# Predictions of a model fitted to DFT

| Formula | Functional | Schottky barrier to the conduction band [eV] |
|---|---|---|
| Pb(001) in contact with AlF3(10−10) | ML-r2SCAN+rVV10 with HSE06 band edges | 1.67 |
| Ir(111) on Si3N4(10−10) (β-silicon nitride structure) | ML-r2SCAN+rVV10 with HSE06 band edges | 3.98 |
| Cr(110) in contact with BaWO4(001) | ML-r2SCAN+rVV10 with HSE06 band edges | 1.50 |
| Ir(001) in contact with LiCl(001) | ML-r2SCAN+rVV10 with HSE06 band edges | 4.23 |
| Ta(110) in contact with SnO2(101) | ML-r2SCAN+rVV10 with HSE06 band edges | -0.31 |
| Co(0001) in contact with HfSiO4(101) | ML-r2SCAN+rVV10 with HSE06 band edges | 3.73 |
| CuAu(101) in contact with MgF2(110) | ML-r2SCAN+rVV10 with HSE06 band edges | 3.19 |
| In(101) in contact with HfGeO4(001) | ML-r2SCAN+rVV10 with HSE06 band edges | 1.41 |
| Cu3Au(111) in contact with baddeleyite-structured HfO2(111) | ML-r2SCAN+rVV10 with HSE06 band edges | 1.92 |
| Ce(001) on YF3(010) (β-YF3 structure) | ML-r2SCAN+rVV10 with HSE06 band edges | 2.53 |
| Re(0001) in contact with tetragonal zirconia-structured HfO2(001) | ML-r2SCAN+rVV10 with HSE06 band edges | 2.01 |
| In(101) in contact with LiAlO2(100) | ML-r2SCAN+rVV10 with HSE06 band edges | 2.12 |
| Au(111) on LiGaO2(010) (β-NaFeO2 structure) | ML-r2SCAN+rVV10 with HSE06 band edges | 2.28 |
| Ag(001) on MgSiN2(010) (β-NaFeO2 structure) | ML-r2SCAN+rVV10 with HSE06 band edges | 2.94 |
| Hf(0001) on LaOCl(001) (matlockite structure) | ML-r2SCAN+rVV10 with HSE06 band edges | 1.16 |
| Os(0001) in contact with BeO(10−10) | ML-r2SCAN+rVV10 with HSE06 band edges | 5.64 |
| Ce(001) in contact with HfGeO4(001) | ML-r2SCAN+rVV10 with HSE06 band edges | 1.52 |
| Ru(0001) in contact with CaMoO4(112) | ML-r2SCAN+rVV10 with HSE06 band edges | 0.81 |
| Nb(110) in contact with BAs(110) | ML-r2SCAN+rVV10 with HSE06 band edges | 1.38 |
| Sn(100) in contact with LaScO3(001) | ML-r2SCAN+rVV10 with HSE06 band edges | 2.28 |
| Pt(001) in contact with LaAlO3(10−14) | ML-r2SCAN+rVV10 with HSE06 band edges | 2.37 |
| Sc(0001) on ZnO(10−10) (wurtzite structure) | ML-r2SCAN+rVV10 with HSE06 band edges | -0.31 |
| CuPd(110) in contact with MgGa2O4(001) | ML-r2SCAN+rVV10 with HSE06 band edges | 1.87 |